Machine-learning estimates, not calculations

* β-Ga2O3, Li on Ga's site next to interstitial Cu: estimated HSE06 charge-neutral pair binding energy 5.99 eV
* 4H-SiC, single Be atom replacing Si in the first coordination shell of one Ge atom in place of a host C atom: ML-estimated HSE06 binding energy (positive if they attract) (between neutral defects) 2.21 eV